Learned estimates of DFT results

According to ML-r2SCAN, Sr₃Ca₂Pd₅O₁₀ in P1̄ has a high-frequency dielectric constant of 5.98.

According to ML-HSE06, CaTi₂GeSeO₁₀ in P3̄1c has a high-frequency dielectric constant of 3.89.